Formula & Symmetry & Functional & RI at 589 nm (polarization ⊥ c) \\
\hline
LiBaBiI₆ & P312 & ML-r²SCAN+rVV10 shifted to the HSE06 gap & 2.38 \\